Machine-learning estimates for materials that may not exist.

Pb(110)/ML BiOCl contact by ML-r2SCAN+rVV10 -> ideal work of separation (unrelaxed) 0.3 J m-2
La32N31Se (Pm-3m) by ML-DFT-r2SCAN -> ω_p 1.7 eV
AuAlF8(120) (C2/m), from the bulk band edges by ML-r2SCAN+rVV10 -> ionization energy 10.5 eV
AlGaSb2(001) covered by ScGa by ML-r2SCAN with HSE06 band edges (remark: this method failed a lab check) -> n-type SBH 0.4 eV
CuHg2Se2O (Pbam) by ML-DFT-PBEsol -> bulk resistivity at room temperature 81 μΩ·cm
Ba8Au4AsSn3 (Pm-3m) by ML-r2SCAN+rVV10 -> estimated VBM–CBM gap 0.0 eV
Ge/InP on GaSb(001) by ML-HSE06+SOC (remark: this method failed a lab check) -> CBO (InP − Ge) 0.4 eV
CaCo2Pt10Sn3(114) (P4/mmm) by ML-DFT-r2SCAN -> energy of adsorption of NH3 (r²SCAN meta-GGA) -1.1 eV
CoAl(110) on CaMoO4(001) (scheelite structure) by ML-r2SCAN+rVV10 (remark: this method failed a lab check) -> work of separation 0.9 J m-2
BaMg3TiN4 (Cm), Li atom occupying a Mg lattice site, under the most favorable growth conditions for the defect by ML-r2SCAN with HSE06 band edges (remark: further charges may be stable) -> energy of defect formation with the Fermi level at the gap centre 0.7 eV
HfPrAg2 (P1) by ML-r2SCAN, quasi-harmonic to first order -> average linear CTE at 300 K (r2SCAN) 12 10⁻⁶/K
(Al2O3)0.415(La2O3)0.28(TiO2)0.169(SiO2)0.136 glass by ML-DFT-r2SCAN (remark: a learned potential made the glass) -> estimated bandgap with tail states 3.6 eV
amorphous Sb22Ge14Se64 by ML-r2SCAN+D3 (remark: a learned potential made the glass) -> ΔE_f -0.2 eV atom⁻¹
X1-La2SiO5(010)/tetragonal HfO2(001) stack by ML-r2SCAN+rVV10 with HSE06 band edges -> VBO (La2SiO5 − HfO2) 0.9 eV
Au5Cr3Al2Se9Te (C2), (101) surface by ML-DFT-r2SCAN -> surface formation energy 0.4 J m-2
(SiO2)0.611(La2O3)0.274(TiO2)0.115 glass by an ML model of a learned potential -> ρ 4.3 g/cm^3
K3AlI6(111) (C2/m) by ML-DFT-r2SCAN -> surface formation energy 0.1 J m-2
Cs4BiSb3 (P21) by ML-DFT-r2SCAN -> estimated VBM–CBM gap 0.8 eV
TiAl(101)/LiF(001) by ML-r2SCAN+rVV10 with HSE06 band edges -> n-type SBH 5.2 eV
R-3c FeBO3(0001) on P3221 SiO2(01-11) by ML-r2SCAN+rVV10 with HSE06 band edges -> VBO (FeBO3 − SiO2) 0.4 eV
CoAl(110)/Si-terminated V3Si(111) by ML-r2SCAN+rVV10 (remark: this method failed a lab check) -> work of separation 3.7 J m-2
Th4PN3Cl4 (F-43m), N-on-Cl antisite defect, under the most favorable growth conditions for the defect by ML-r2SCAN+rVV10 with HSE06 band edges (remark: further charges may be stable) -> energy of defect formation with the Fermi level at the gap centre 2.1 eV
β-Al0.5In0.25Ga1.25O3/β-(Al0.75Ga0.25)2O3 interface grown on β-Al0.25In0.25Ga1.5O3(001) by an ML model of a dielectric-dependent hybrid+SOC (remark: this method failed a lab check) -> VBO (β-Al0.5In0.25Ga1.25O3 − β-Al1.5Ga0.5O3) 0.3 eV
In0.25Ga0.75As0.75P0.25/InAlP (81.25% In) interface grown on GaAs(110) by ML-HSE06+SOC (remark: this method failed a lab check) -> VBO (In0.25Ga0.75As0.75P0.25 − In0.8125Al0.1875P) 0.4 eV